Neural-network predictions for real and hypothetical materials (not calculations).

According to ML-r²SCAN+rVV10, a film of TaB2 (10-11) [P6/mmm] on LaRh (010) [Cmcm] has a CPD of 1.7 eV.

At the ML-r²SCAN level, Sr2PdZnIn2 in Ibam shows a smallest eigenvalue of the unscreened plasma frequency tensor of 2.3 eV.